Surrogate-model predictions

| formula | method | remark | result |
|---|---|---|---|
| Pm-3m LaPb3(110) on Fm-3m Fe3Al(100) | ML-r2SCAN+rVV10 | - | interface separation energy 2.15 J m-2 |
| Al(001) deposited on monoclinic tungsten trioxide-type WO3(−101) | ML-r2SCAN+rVV10 | this method failed a lab check: a work of adhesion's change between two substrates | work of interfacial separation per unit area 1.19 J m-2 |
| P6/mmm VB2(10-12) on Fm-3m YSe(100) | ML-r2SCAN+rVV10 | - | interface separation energy 2.3 J m-2 |
| P63/m Nb3Se4(10-10) on R32 Ni3Se2(01-12) | ML-r2SCAN+rVV10 | - | interface separation energy 0.99 J m-2 |
| Pm-3n Mo3Si(110) on Pm-3m LaSn3(110) | ML-r2SCAN+rVV10 | - | interface separation energy 3.53 J m-2 |
| SrTiO3(110)/PbO(100) | ML-r2SCAN+rVV10 | - | interface separation energy 0.42 J m-2 |
| CoPt(100)/SrPd5(0001) | ML-r2SCAN+rVV10 | - | interface separation energy 3.79 J m-2 |
| Pnma Nb2C(100) on Pnma BiCuS2(001) | ML-r2SCAN+rVV10 | this method failed a lab check: work of separation | interface separation energy 2.77 J m-2 |
| NaAlF4(010)/MgSe(100) | ML-r2SCAN+rVV10 | - | interface separation energy 0.25 J m-2 |
| Cd(0001) on Si-ended Ti3SiC2(0001) (312 MAX structure) | ML-r2SCAN+rVV10 | this method has passed no lab check, and failed one on pairs that react | work of interfacial separation per unit area 1.45 J m-2 |
| ZrIr3(100)/cubic TaN(100) | ML-r2SCAN+rVV10 | - | interface separation energy 4.53 J m-2 |
| Fm-3m DyH2(110) on P6/mmm Li3N(10-10) | ML-r2SCAN+rVV10 | this method failed a lab check: work of separation | interface separation energy 1.14 J m-2 |
| HfMo2(110)/cubic TaN(100) | ML-r2SCAN+rVV10 | - | interface separation energy 3.59 J m-2 |
| TiAl3(001)/MgTe(11-20) | ML-r2SCAN+rVV10 | this method failed a lab check: work of separation | interface separation energy 1.21 J m-2 |
| YbSi2(11-21)/hexagonal MoS2(0001) | ML-r2SCAN+rVV10 | this method failed a lab check: work of separation | interface separation energy 0.92 J m-2 |
| BaZnOS(010)/SrMg2Sb2(0001) | ML-r2SCAN+rVV10 | - | interface separation energy 0.55 J m-2 |